# A fitted model's guesses for materials that may not exist (not simulated directly)

We ran ML-r²SCAN on Y2TaGa2 (space group C2/m) and found that its ΔHf is -0.49 eV atom⁻¹.
When CrCo6Ga5 (space group P2_1/m) is calculated with ML-r²SCAN, the shear modulus of elasticity is 88 GPa.
We ran ML-DD-r²SCANH with spin-orbit coupling on CsLiGeS4 (space group P4_2/mnm) and found that its predicted bandgap energy is 4.30 eV.
When a ScGa/Ge(110) Schottky junction is calculated with ML-r²SCAN with HSE06 band edges (remark: this method failed a lab check), the Schottky barrier height for electrons is 0.45 eV.
We ran ML-r²SCAN+rVV10 on Fm-3m TiN(100) on P42/mnm SnO2(100) (remark: this method failed a lab check) and found that its interfacial work of separation is 2.06 J/m².
When amorphous Si80Ge17P3 oxide is calculated with ML-r²SCAN (remark: a learned potential made the glass), the εs is 4.09.
When the (331) CuAgBe4 surface (space group F-43m) is calculated with ML-r²SCAN, the work function Φ is 4.61 eV.
When monolayer PbI2 on Nb(110) is calculated with ML-r²SCAN+rVV10, the work of separation without relaxation is 2.29 J/m².
We ran ML-r²SCAN on amorphous In27Se17Si14Te42 (remark: a learned potential made the glass) and found that its εs is 15.8.
When Fe60Li28W12 glass is calculated with ML-r²SCAN (remark: a learned potential made the glass), the formation energy is 0.27 eV atom⁻¹.
We ran ML-r²SCAN on Ba2AmHfTi2AlO11 (space group P-1) and found that its electron effective mass m* is 17.7 mₑ.
We ran ML-r²SCAN+rVV10 with HSE06 band edges on cubic ZrOS(110) with a zinc-blende ZnTe(110) overlayer and found that its VBO (ZnTe relative to ZrOS) is 1.80 eV.